{"formula": "amorphous SiO₂/HfO₂ interface with 10.9×10¹⁴ boron atoms per cm² added as an oxide layer", "xc": "ML-r²SCAN", "remark": "a learned potential made the glass; this method failed a lab check; the HfO2 is largely crystalline", "threshold voltage shift [V]": -0.140}
{"formula": "Fm-3m ThP(100) on F-43m AlSb(110)", "xc": "ML-r2SCAN+rVV10 with HSE06 band edges", "remark": "this method failed a lab check", "ΦBn [eV]": 0.96}